Calculated results with some random noise added

At the approximate DFT-HSE06 level, the complex formed by a sulfur dopant on an oxygen site and a silicon dopant on a hafnium site in m-HfO₂ (remark: S_O–Si_Hf(+4) has rearranged away from the named sites; a level of S_O–Si_Hf may be missing) shows a transition level above valence band (+4/0) of 1.95 eV.